Surrogate-model predictions

cubic antiperovskite Sr3BiN(110) grown on triclinic HfZrO4(001) [baddeleyite (001)] by surrogate r2SCAN+rVV10 => W_sep 0.9 J/m²
Os(0001) on HfGeO4(112) (scheelite structure) by surrogate r2SCAN+rVV10 (remark: this method failed a lab check: a work of adhesion's change between two substrates) => W_sep 1.99 J/m²